Machine-learning estimates, not calculations

- Fm-3m PtSn2(110) on P213 RhSi(110): surrogate r²SCAN+rVV10 separation work 2.13 J m⁻²
- P3121 Se(10-10) on Cc Ga2Se3(010): surrogate r²SCAN+rVV10 separation work 0.29 J m⁻²
- Pm-3m TiRu(111) on Pm-3m Ni3Si(111): surrogate r²SCAN+rVV10 separation work 4.28 J m⁻²
- Pt₅Se₄ (001)/PtSn₂ (110) junction: surrogate r²SCAN+rVV10 separation work 1.3 J m⁻²
- Cmcm TaB(001) on Pm-3m NbO(100): surrogate r²SCAN+rVV10 separation work 4.23 J m⁻²
- Hf (101̄0)/Pd (100) junction: surrogate r²SCAN+rVV10 separation work 5.62 J m⁻²
- W₂C (010)/Pr₂O₂Se (0001) junction: surrogate r²SCAN+rVV10 (remark: this method failed a lab check: work of separation) separation work 2.32 J m⁻²
- SrNb₄O₆ (001)/SrZn₂As₂ (0001) junction: surrogate r²SCAN+rVV10 (remark: this method failed a lab check: work of separation) separation work 1.05 J m⁻²
- As₂Te₃ (001)/CaSO₄ (100) junction: surrogate r²SCAN+rVV10 separation work 0.23 J m⁻²
- Mo₃Ge (100)/LiZnN (110) junction: surrogate r²SCAN+rVV10 (remark: this method failed a lab check: work of separation) separation work 2.98 J m⁻²
- Al(001) on CaTiO3(100) (orthorhombic perovskite structure): surrogate r²SCAN+rVV10 (remark: this method failed a lab check: a work of adhesion's change between two substrates) ideal work of separation (W_sep) 1.12 J m⁻²
- Sc₂O₂S (0001)/MgB₉N (0001) junction: surrogate r²SCAN+rVV10 separation work 1.2 J m⁻²
- Ta₃S₂ (010)/ZrSi₂ (010) junction: surrogate r²SCAN+rVV10 separation work 1.52 J m⁻²
- Nb₃Te₄ (101̄0)/trigonal SiO₂ (101̄0) junction: surrogate r²SCAN+rVV10 (remark: this method failed a lab check: work of separation) separation work 1.45 J m⁻²
- CoGe₂ (110)/HoMg (110) junction: surrogate r²SCAN+rVV10 separation work 2.98 J m⁻²
- ZnO (112̄0)/Ar (110) junction: surrogate r²SCAN+rVV10 separation work 0.16 J m⁻²
- Y₃Ge₄ (001)/TaN (112̄0) [P6̄m2] junction: surrogate r²SCAN+rVV10 separation work 2.83 J m⁻²
- Mo₂B (001)/BeTe (100) junction: surrogate r²SCAN+rVV10 (remark: this method failed a lab check: work of separation) separation work 2.71 J m⁻²
- YRh₂ (111)/V₃S (101) junction: surrogate r²SCAN+rVV10 separation work 3.01 J m⁻²
- ZrNi₃ (101̄0)/BaSe₃ (100) junction: surrogate r²SCAN+rVV10 (remark: this method failed a lab check: work of separation) separation work 2.69 J m⁻²
- LaPb₃ (110)/V₂AlC (0001) junction: surrogate r²SCAN+rVV10 separation work 2.8 J m⁻²
- P-4m2 AlInP2(100) [zincblende (110)] on P4/nmm ThOS(001): surrogate r²SCAN+rVV10 separation work 0.92 J m⁻²
- Ta₂Ni (101)/VB₂ (101̄1) junction: surrogate r²SCAN+rVV10 separation work 4.77 J m⁻²
- P-62m Pd2Ge(10-10) on Fm-3m Au(110): surrogate r²SCAN+rVV10 separation work 2.47 J m⁻²